Machine-learning estimates, not calculations

We ran ML-estimated r2SCAN+rVV10 on a hexagonal Zr<sub>3</sub>Al<sub>3</sub>C<sub>5</sub>(0001)/fcc Ag(100) junction and found that its work of separation is 2.45 J m⁻².
We ran ML-estimated r2SCAN+rVV10 on a hexagonal Hf<sub>5</sub>Ge<sub>3</sub>(0001)/rhombohedral MgAl<sub>2</sub>Se<sub>4</sub>(0001) junction (remark: this method failed a lab check: work of separation) and found that its work of separation is 0.7 J m⁻².
When P-421m AgYTe2(001) on Fm-3m NaI(100) is calculated with ML-estimated r2SCAN+rVV10, the work of separation is 0.25 J m⁻².
We ran ML-estimated r2SCAN+rVV10 on a grossite CaAl<sub>4</sub>O<sub>7</sub>(110)/rhombohedral RbLaO<sub>2</sub>(10-14) junction and found that its work of separation is 1.68 J m⁻².
We ran ML-estimated r2SCAN+rVV10 on a hexagonal C(0001)/fcc Rh(111) junction and found that its work of separation is 0.7 J m⁻².
We ran ML-estimated r2SCAN+rVV10 on a cubic CoSi<sub>2</sub>(110)/hexagonal LiO(11-20) junction (remark: this method failed a lab check: work of separation) and found that its work of separation is 3.97 J m⁻².
We ran ML-estimated r2SCAN+rVV10 on a L10 MnPt(110)/rock-salt KI(100) junction (remark: this method failed a lab check: work of separation) and found that its work of separation is 0.53 J m⁻².
We ran ML-estimated r2SCAN+rVV10 on a tetragonal Mo<sub>5</sub>Si<sub>3</sub>(101)/CsCl-type TbZn(110) junction and found that its work of separation is 3.22 J m⁻².
We ran ML-estimated r2SCAN+rVV10 on a cubic CdSe(100)/cubic Mg<sub>3</sub>NF<sub>3</sub>(100) junction and found that its work of separation is 0.77 J m⁻².
When a fcc Al(100)/oP<sub>10</sub>-CrB<sub>4</sub>(100) junction is calculated with ML-estimated r2SCAN+rVV10, the work of separation is 4.12 J m⁻².
When Pm-3m Ni3Si(110) on R-3m NaHF2(01-12) is calculated with ML-estimated r2SCAN+rVV10 (remark: this method failed a lab check: work of separation), the work of separation is 0.83 J m⁻².
We ran ML-estimated r2SCAN+rVV10 on P-3m1 Ag2F(01-11) on R-3m Tl2O(0001) (remark: this method failed a lab check: work of separation) and found that its work of separation is 0.74 J m⁻².
When a hexagonal Re(0001)/cubic Li<sub>2</sub>Te(111) junction is calculated with ML-estimated r2SCAN+rVV10 (remark: this method failed a lab check: work of separation), the work of separation is 0.88 J m⁻².
We ran ML-estimated r2SCAN+rVV10 on a hcp Er(0001)/Td-WTe<sub>2</sub>(001) junction and found that its work of separation is 1.87 J m⁻².
When a hexagonal Mg(0001)/α-CdP<sub>2</sub>(100) junction is calculated with ML-estimated r2SCAN+rVV10 (remark: this method failed a lab check: work of separation), the work of separation is 0.9 J m⁻².
When a cubic HfN(100)/tetragonal LiOH(001) junction is calculated with ML-estimated r2SCAN+rVV10 (remark: this method failed a lab check: work of separation), the work of separation is 0.84 J m⁻².
When a cubic SrS(100)/orthorhombic PdP<sub>2</sub>O<sub>6</sub>(010) junction is calculated with ML-estimated r2SCAN+rVV10, the work of separation is 0.71 J m⁻².
When a hexagonal Pt<sub>2</sub>B(0001)/xenotime TbPO<sub>4</sub>(110) junction is calculated with ML-estimated r2SCAN+rVV10 (remark: this method failed a lab check: work of separation), the work of separation is 1.06 J m⁻².
We ran ML-estimated r2SCAN+rVV10 on CuZn(110) on MoO2(100) (tugarinovite structure) (remark: this method has passed no lab check, and failed one on pairs that react) and found that its work of separation is 1.39 J m⁻².
When P41212 Ti5Si4(001) on I4/m Nb5Se4(100) is calculated with ML-estimated r2SCAN+rVV10, the work of separation is 1.8 J m⁻².
When a tetragonal Nb<sub>3</sub>B<sub>2</sub>(100)/monoclinic Cu<sub>2</sub>SiSe<sub>3</sub>(010) junction is calculated with ML-estimated r2SCAN+rVV10 (remark: this method failed a lab check: work of separation), the work of separation is 2.61 J m⁻².
When a 1T-PtTe<sub>2</sub>(0001)/hexagonal Re(0001) junction is calculated with ML-estimated r2SCAN+rVV10, the work of separation is 1.96 J m⁻².
We ran ML-estimated r2SCAN+rVV10 on a tetragonal CuAlSe<sub>2</sub>(103)/orthorhombic BaPdS<sub>2</sub>(010) junction and found that its work of separation is 0.64 J m⁻².
We ran ML-estimated r2SCAN+rVV10 on V2O5 (001) on top of RbLaS2 (0001) and found that its work of separation is 0.49 J m⁻².
When a L12 Ni<sub>3</sub>Si(100)/L12 NbIr<sub>3</sub>(100) junction is calculated with ML-estimated r2SCAN+rVV10, the work of separation is 5.52 J m⁻².
When Pm-3m RuAl(111) on P63/mmc Ti3SiC2(0001) is calculated with ML-estimated r2SCAN+rVV10, the work of separation is 6.21 J m⁻².
When I-42d CuAlSe2(110) on Pnma LaFeO3(100) is calculated with ML-estimated r2SCAN+rVV10, the work of separation is 1.63 J m⁻².
When Pnma TiSi(110) on Pm-3n W(100) is calculated with ML-estimated r2SCAN+rVV10, the work of separation is 4.62 J m⁻².
When the Re(0001)–B-ended ScB<sub>2</sub>(0001) interface is calculated with ML-estimated r2SCAN+rVV10 (remark: this method has passed no lab check, and failed one on pairs that react), the work of separation is 6.16 J m⁻².
We ran ML-estimated r2SCAN+rVV10 on the Sc(0001)–Sr-ended SrSnO<sub>3</sub>(010) interface (remark: this method failed a lab check: a work of adhesion's change between two substrates) and found that its work of separation is 1.75 J m⁻².
When a hexagonal FeSn(10-10)/hexagonal ZnO(10-10) junction is calculated with ML-estimated r2SCAN+rVV10 (remark: this method failed a lab check: work of separation), the work of separation is 1.37 J m⁻².
We ran ML-estimated r2SCAN+rVV10 on Pmmn TaNi3(001) on Fm-3m Al(111) and found that its work of separation is 4.17 J m⁻².